Wherever a method is named below, the value is a machine-learned estimate of what it would give, not a calculation or measurement. Some random noise has been added.

Within ML-predicted r²SCAN, the dopant segregation energy for the C_i defect at the CaGe/Ge (100) interface (remark: an idealized interface) comes to about -2.4 eV.
The ML-predicted HSE number for the pairing energy (positive if bound) for neutral pair from neutral constituents of nitrogen-site strontium neighboring an interstitial titanium atom (Sr(N)–Ti(i)) in sinoite (disilicon dinitride oxide) is 2.9 eV.
Evaluating the relaxed work of separation (impurity left on the energetically preferred surface) for Mo (110) on Sr-terminated SrZrO₃ (101) (orthorhombic perovskite type) with 1.0e15 Cl atoms per square centimetre where the two meet (remark: not checked against measurements) with ML-predicted r²SCAN gives 0.4 J m⁻².
In this work, the complex binding energy for neutral pair from neutral constituents (energy cost of separating the pair) for F on Ge's site next to S on Ge's site in diamond-cubic Ge (Fd-3m) at the ML-predicted HSE level is 1.9 eV.
In ML-predicted HSE, the binding energy (positive if they attract) (between neutral defects) associated with a Co-for-Ca substitution complexed with a W-for-Ca substitution in CaF2 (Fm-3m) is about 0.8 eV.
Within the ML-predicted r²SCAN approximation, the relaxed work of separation (cost per unit area of detaching the film, with the impurity on the more favourable face) for the interface between Ni (111) and TaN-terminated TaN (112̄1) (ε-TaN structure) containing an amount of O equivalent to 0.15 ML (remark: not checked against measurements) takes the value about 2.16 J m⁻².
This section concerns the Au_i–Ru_i center in zinc-blende Si0.5Ge0.5 (F-43m, ordered alloy phase), whose E_bind (neutral defects, positive means attraction) in ML-predicted HSE is 0.6 eV.
For the interface segregation energy of the Na interstitial at the a-Y₀.₈Al₀.₂O₁.₅/Si (100) interface (remark: an idealized interface; a learned potential made the glass), ML-predicted r²SCAN yields -2.3 eV.
The value we adopt for the ML-predicted HSE binding energy (positive if they attract) (between neutral defects) of the (Hf(i)–Sc(i)) defect complex in h-BN is about 1.93 eV.
We consider LaSi₂ (ThSi2 type) on SiGe (110) with one Be atom in place of a host Si atom at the interface (remark: an idealized interface), for which the ML-predicted r²SCAN best-site segregation energy (interface minus semiconductor interior) is about -1.1 eV.
